# Machine-learning estimates for real and hypothetical materials (not calculations)

With ML-r2SCAN meta-GGA, we obtain for TiBi2 in Fd-3m a unscreened plasma energy of free electrons of 2.55 eV.